Estimates, from a fitted model

For each compound: ML-estimated static dielectric constant; ML-estimated highest phonon frequency [cm-1]; ML-estimated bulk modulus [GPa]; ML-estimated thermal conductivity [W m⁻¹ K⁻¹]; ML-estimated melting point [kelvins]
PrBiO3 | 33.0 590 90 1.27 1662
BaEu2ZrO5 | 25.8 570 110 2.49 2268
Li3SnBr3Cl2 | 14.9 290 21 0.65 638
Sr2CoSeS6 | 11.1 460 48 1.35 1090
CaPr2MnO6 | 20.6 660 150 2.15 2122
MnGe(OH)6 | 7.9 3000 64 2.20 745
Hf3MnO8 | 21.7 780 200 3.22 2200
Eu0.9Nd0.1O0.96 | 27.1 270 110 2.01 2277
Ca0.91Sr0.09MnO3 [#62] | 39.2 740 180 2.97 1958
Lu3Ti3Nb3Cl2O25 | 17.6 1100 75 1.63 1346
WO2F2 (tungsten dioxydifluoride) | 17.1 1100 35 2.99 818
Na1.4Ag0.6WO4 | 9.9 920 58 1.20 994
GaFeTeS6 | 12.2 420 32 2.20 855
Ba0.3Ca0.7TiO3 | 491 760 150 3.26 2033
In0.47Sc0.53N [#186] | 31.5 610 180 10.8 2017
I0.85Br0.15 | 5.0 210 7.3 0.57 332
Sr2W3S8 | 12.5 440 64 3.22 1570
BaBrCl (barium chlorobromide) | 8.0 170 32 1.05 1115
RbNdNb2S7 | 25.9 440 34 0.71 1350
SrTa4Re2O15 | 31.8 900 170 2.18 1756
PrTiSbO6 | 21.7 760 140 3.73 1903
Sr3Sb2O6 [#2] | 10.0 680 49 1.91 1454
SeF4 (selenium(IV) fluoride) | 7.0 760 11 1.28 250
Sm3AlO6 | 14.9 720 150 2.77 2363